Estimated by a model fitted to DFT

SrPd2(111) (Fd-3m)/Cr3C2(001) (Pnma) interface / ML-predicted r2SCAN+rVV10 / interface separation energy 2.35 J m⁻²
TiSi2(010) (Cmcm)/Pd3Te2(010) (Cmcm) interface / ML-predicted r2SCAN+rVV10 / interface separation energy 3 J m⁻²
Ta2C(0001) (P-3m1)/SnWO4(010) (Pnna) interface / ML-predicted r2SCAN+rVV10 (remark: this method failed a lab check: work of separation) / interface separation energy 1.63 J m⁻²
Nb3Au(100) (Pm-3n)/Ag2F(10-10) (P-3m1) interface / ML-predicted r2SCAN+rVV10 / interface separation energy 3.17 J m⁻²
Mo2GaC(0001) (P63/mmc)/B6As(0001) (R-3m) interface / ML-predicted r2SCAN+rVV10 (remark: this method failed a lab check: work of separation) / interface separation energy 4.69 J m⁻²
FeB(001) (Pnma)/Mn2Au(110) (I4/mmm) interface / ML-predicted r2SCAN+rVV10 / interface separation energy 3.09 J m⁻²
Nb(110) on CoSi2(110) (fluorite structure) / ML-predicted r2SCAN+rVV10 (remark: this method has passed no lab check, and failed one on pairs that react) / work of interfacial separation per unit area 4.21 J m⁻²
La(111)/YTaO4(−111) interface / ML-predicted r2SCAN+rVV10 (remark: this method failed a lab check: a work of adhesion's change between two substrates) / work of interfacial separation per unit area 1.38 J m⁻²